# Values estimated by a neural network for materials that may not exist (not first-principles results)

Within ML-r²SCAN, MgInCoTe (C2/m) is found to have a ΔE_f with SOC of -0.21 eV per atom.
Ta₅Zn (C2/m) was studied in ML-r²SCAN, where its ΔE_f with SOC equals 0.03 eV per atom.
Within ML-r2SCAN+rVV10, Li2SnBr4 (C2/m) is found to have a ΔE_f with SOC of -1.29 eV per atom.
Within ML-r²SCAN, RbReF₈ (P4/nmm) is found to have a ΔE_f with SOC of -2.49 eV per atom.
Hf₃Fe₂C₅ (I4/mmm) was studied in ML-r²SCAN, where its ΔE_f with SOC equals -0.43 eV per atom.
Within ML-r²SCAN, LuMn₃Ag₆Pd₅ (P3m1) is found to have a ΔE_f with SOC of -0.29 eV per atom.
Within ML-r²SCAN, Fr2KAl3O6 (P21) is found to have a ΔE_f with SOC of -2.72 eV per atom.
Within ML-r²SCAN, Sr₂PmCd₃Ir₂Pd₂ (Pmn2₁) is found to have a ΔE_f with SOC of -0.47 eV per atom.
CaLa2YMg3Al2Sn6 (I-4m2) was studied in ML-r²SCAN, where its ΔE_f with SOC equals -0.55 eV per atom.
Within ML-r²SCAN, Hf₈Bi₉ (P4/nmm) is found to have a ΔE_f with SOC of -0.22 eV per atom.
Within ML-r2SCAN+rVV10, In₃Bi₁₆Mo₉ (Pmm2) is found to have a ΔE_f with SOC of 0.08 eV per atom.
Mn₄Au₄Al₃ (I4/mmm) was studied in ML-r²SCAN, where its ΔE_f with SOC equals -0.35 eV per atom.
Within ML-r²SCAN, Mg₆Pt₅Au (Cmmm) is found to have a ΔE_f with SOC of -0.82 eV per atom.
Within ML-r²SCAN, CdPb (I4₁/amd) is found to have a ΔE_f with SOC of 0.06 eV per atom.
Within ML-r²SCAN, HgIr₂S₄ (Fd3̄m) is found to have a ΔE_f with SOC of -0.48 eV per atom.
Within ML-r²SCAN, SrAu₂Sn₂ (C2/m) is found to have a ΔE_f with SOC of -0.58 eV per atom.
LaZn₆P₄ (P6̄m2) was studied in ML-r²SCAN, where its ΔE_f with SOC equals -0.43 eV per atom.
Within ML-r²SCAN, Ba8Y6OF32 (R-3) is found to have a ΔE_f with SOC of -3.77 eV per atom.
La4CrPTe2 (P2/m) was studied in ML-r2SCAN+rVV10, where its ΔE_f with SOC equals -1.36 eV per atom.
Sr₂Sn₇Zn (P4̄m2) was studied in ML-r²SCAN, where its ΔE_f with SOC equals -0.23 eV per atom.
SrPdScTe₃ (P2₁/m) was studied in ML-r2SCAN+rVV10, where its ΔE_f with SOC equals -1.29 eV per atom.
Within ML-r²SCAN, Sr₂Os₄InGe₃ (P4̄m2) is found to have a ΔE_f with SOC of -0.16 eV per atom.
Within ML-r2SCAN+rVV10, C₄H₁₂N₄O₇Zn (P1̄) is found to have a ΔE_f with SOC of -0.59 eV per atom.
Within ML-r²SCAN, YNi₉Sn₂ (P4/mmm) is found to have a ΔE_f with SOC of -0.16 eV per atom.